Estimated by a model fitted to DFT

4H-SiC, complex of an interstitial O atom and Cl substituting for Si at nearest-neighbour separation / ML-HSE06 / binding energy associated with Cl_Si(-1) + O_i(0) → Cl_Si–O_i(-1): 2.63 eV
GaAs (space group F-43m), Hf interstitial carrying total charge +2, zinc-blende / ML-predicted r2SCAN / kinetic barrier to long-range diffusion: 1.59 eV
monoclinic hafnia (space group P2_1/c, #14), pair made of lutetium incorporated on the hafnium sublattice and the vanadium interstitial / ML-HSE06 / binding energy (positive if they attract) (Lu_Hf(-1) + vanadium_i(-1) → Lu_Hf–vanadium_i(-2)): -0.01 eV
α-Al2O3, single Be atom replacing Al immediately neighbouring a single P atom replacing Al / estimated HSE06 (remark: shallow levels aren't counted) / transition level for +2/+1 relative to the VBM: 0.39 eV
quartz-type GeO2, substitutional Si on the Ge sublattice next to a C atom at an interstitial site / surrogate HSE06 / reaction energy gain for Si_Ge(0) + C_i(-2) → Si_Ge–C_i(-2): 0.49 eV
zinc-blende ZnSe (space group F-43m), Sc at a site normally held by Zn with the Al-on-Zn substitution as its nearest neighbour / ML-estimated HSE06 / binding energy (positive if they attract) (Fermi level at the valence band's top): -0.28 eV
diamond (C), nearest-neighbour pair of an extra Li atom between lattice sites and O at a site normally held by C / surrogate HSE06 / binding energy of the neutral pair: 4.55 eV
LaAlO3 (space group R-3c), N on interstitial sites in charge state +3, rhombohedral / ML-estimated r2SCAN / kinetic barrier to long-range diffusion: 0.95 eV
hexagonal La2O3, As on O's site next to Cl on O's site / surrogate HSE06 (remark: shallow levels aren't counted) / position of the +4/+2 level above the VBM: 2.02 eV
wurtzite AlN, Ba substituting for Al next to a N_i interstitial / ML-HSE06 / binding energy (positive if they attract) (Ba_Al(-1) + N_i(0) → Ba_Al–N_i(-1)): 0.67 eV
wurtzite GaN (space group P63mc), complex of an interstitial Ni atom and C at a site normally held by Ga at nearest-neighbour separation / estimated HSE06 (remark: shallow levels aren't counted) / transition level below conduction band (+1/0): 0.15 eV
zinc-blende AlAs (space group F-43m), In atom occupying an Al site beside Hf substituting for Al / ML-HSE06 / binding energy when E_F lies at the conduction band's bottom: 0.05 eV